Estimates for ideal, clean interfaces

According to ML-r2SCAN+rVV10, tetragonal Ti₄O₅ (001) on a rhombohedral Ni₃S₂ (10-11) substrate has an interfacial work of separation of 2.2 J/m².